Calculated results with some random noise added

Q: What does approximate HSE06 hybrid DFT give for gallium-site beryllium adjacent to a gallium-site vacancy in monoclinic Ga₂O₃ (remark: Be_Ga–v_Ga(0) can rearrange into a lower defect; Be_Ga–v_Ga can rearrange into a lower defect; v_Ga can rearrange into a lower defect)?
A: The binding energy (positive if they attract) (between neutral defects) is 0.6 eV.

Q: What does approximate HSE06 hybrid DFT give for oxygen-site chlorine adjacent to zirconium-site yttrium in monoclinic ZrO₂ [P2₁/c] (remark: the host may rearrange around Cl_O(+3); the host may rearrange around Y_Zr(+1))?
A: The binding energy (positive if they attract) (Cl_O(+3) + Y_Zr(+1) → Cl_O–Y_Zr(+4)) is 0.42 eV.

Q: What does approximate HSE06 hybrid DFT give for gallium-site germanium adjacent to gallium-site tin in Ga1 N1?
A: The binding energy (positive if they attract) (Ge_Ga(+1) + Sn_Ga(+1) → Ge_Ga–Sn_Ga(+2)) is -0.22 eV.

Task: estimate the approximate HSE06 hybrid DFT result for a hafnium-site vacancy adjacent to an oxygen-site vacancy in Hf1 O4 Zr1 [Pc] (an ordered alloy) (remark: v_Hf can rearrange into a lower defect).
Answer: binding energy (positive if they attract) (v_Hf(-4) + v_O(+1) → v_Hf–v_O(-3)) 1.86 eV

Task: estimate the approximate HSE06 hybrid DFT result for In on Hf's site next to interstitial F in monoclinic HfO2 [P21/c] (remark: In_Hf–F_i can rearrange into a lower defect; F_i can rearrange into a lower defect).
Answer: binding energy (positive if they attract) (In_Hf(-1) + F_i(-1) → In_Hf–F_i(-2)) 0.09 eV

Task: estimate the approximate HSE06 hybrid DFT result for C on As's site next to Si on In's site in CuAu-I ordered InGaAs2 [P-4m2] (an ordered alloy) (remark: C_As–Si_In(0) can rearrange into a lower defect).
Answer: binding energy (positive if they attract) (Fermi level at the conduction band's bottom) 0.2 eV

Q: What does approximate HSE06 hybrid DFT give for an aluminum-site vacancy adjacent to a hydrogen interstitial defect in θ-Al₂O₃?
A: The binding energy (positive if they attract) (v_Al(-1) + H_i(+1) → v_Al–H_i(0)) is 1.55 eV.

Task: estimate the approximate HSE06 hybrid DFT result for silicon-site hafnium adjacent to an oxygen interstitial defect in β-Si₃N₄.
Answer: binding energy (positive if they attract) (between neutral defects) 0.9 eV

Q: What does approximate HSE06 hybrid DFT give for S on C's site next to a vacancy of Si in 4H-SiC [P63mc] (remark: S_C–v_Si can rearrange into a lower defect; v_Si can rearrange into a lower defect)?
A: The binding energy (positive if they attract) (S_C(+1) + v_Si(-3) → S_C–v_Si(-2)) is 6.24 eV.

Q: What does approximate HSE06 hybrid DFT give for Si on Ga's site next to interstitial H in zinc-blende GaAs [F-43m]?
A: The binding energy (positive if they attract) (Si_Ga(+1) + H_i(+1) → Si_Ga–H_i(+2)) is -0.23 eV.

Task: estimate the approximate HSE06 hybrid DFT result for Cl on S's site next to Na on Zn's site in zinc-blende ZnS [F-43m].
Answer: binding energy (positive if they attract) (Fermi level at the conduction band's bottom) 0.9 eV

Task: estimate the approximate HSE06 hybrid DFT result for Ga on Si's site next to P on Si's site in diamond cubic Si [Fd-3m].
Answer: binding energy (positive if they attract) (between neutral defects) 2.14 eV

Q: What does approximate HSE06 hybrid DFT give for molybdenum-site rhenium adjacent to a molybdenum-site vacancy in 2H-MoS₂ [P6₃/mmc] (remark: the donor level of Re_Mo is probably too deep)?
A: The binding energy (positive if they attract) (Re_Mo(+1) + v_Mo(-1) → Re_Mo–v_Mo(0)) is 0.53 eV.

Q: What does approximate HSE06 hybrid DFT give for titanium-site magnesium adjacent to a strontium-site vacancy in antiferrodistortive SrTiO₃ (remark: sensitive to the host's soft mode; the perfect host can distort, which the reference lacks; Mg_Ti–v_Sr(-4) may not be converged)?
A: The binding energy (positive if they attract) (Fermi level at mid-gap) is -0.29 eV.

Q: What does approximate HSE06 hybrid DFT give for aluminum-site silicon adjacent to aluminum-site silicon in Al1 As1?
A: The binding energy (positive if they attract) (Si_Al(+1) + Si_Al(+1) + 2 e⁻ → Si_Al–Si_Al(0)) is 0.75 eV.

Task: estimate the approximate HSE06 hybrid DFT result for lanthanum-site hafnium adjacent to lanthanum-site strontium in hexagonal La₂O₃.
Answer: binding energy (positive if they attract) (Hf_La(-1) + Sr_La(-1) → Hf_La–Sr_La(-2)) 0.47 eV